Estimates for ideal, clean interfaces

## Nb₃Au (111) [Pm3̄n] covered by NdGa₂ (0001) [P6/mmm]
ML-estimated r²SCAN+rVV10 results
work of separation (WoS): 3.48 J m-2

## InGaSb₂ (112) [P4̄m2] [zincblende (110)] covered by HfB₂ (101̄1) [P6/mmm]
ML-estimated r²SCAN+rVV10 results
remark: this method failed a lab check: work of separation
work of separation (WoS): 1.65 J m-2

## Pnma Co2Si(001) on I4/mcm W5Si3(110)
ML-estimated r²SCAN+rVV10 results
work of separation (WoS): 4.38 J m-2

## ZnS (110) [F4̄3m] covered by TbZn (110) [Pm3̄m]
ML-estimated r²SCAN+rVV10 results
remark: this method failed a lab check: work of separation
work of separation (WoS): 1.65 J m-2

## P42/mnm TiO2(110) on Fm-3m Mg2Si(110)
ML-estimated r²SCAN+rVV10 results
work of separation (WoS): 1.74 J m-2

## LiPd (0001) [P6̄m2] covered by Mo₃Al₂C (100) [P4₁32]
ML-estimated r²SCAN+rVV10 results
work of separation (WoS): 3.33 J m-2

## GeSe (100) [Pnma] covered by Co₂MnSi (110) [Fm3̄m]
ML-estimated r²SCAN+rVV10 results
remark: this method failed a lab check: work of separation
work of separation (WoS): 1.37 J m-2

## film of AgMg (110) on B-terminated VB₂ (0001)
ML-estimated r²SCAN+rVV10 results
remark: this method has passed no lab check, and failed one on pairs that react
interfacial cleavage energy: 2.74 J m-2

## LaInO₃ (100) [Pnma] covered by BaMoO₃ (110) [Pm3̄m]
ML-estimated r²SCAN+rVV10 results
remark: this method failed a lab check: work of separation
work of separation (WoS): 2.7 J m-2

## CaHCl (001) [P4/nmm] covered by NaCl (110) [Fm3̄m]
ML-estimated r²SCAN+rVV10 results
work of separation (WoS): 0.3 J m-2

## PbTe (100) [Fm3̄m] covered by Bi₄Si₃O₁₂ (100) [I4̄3d]
ML-estimated r²SCAN+rVV10 results
work of separation (WoS): 0.36 J m-2

## Ti₅Si₃ (101̄0) [P6₃/mcm] covered by Co (110) [Fm3̄m]
ML-estimated r²SCAN+rVV10 results
work of separation (WoS): 4.73 J m-2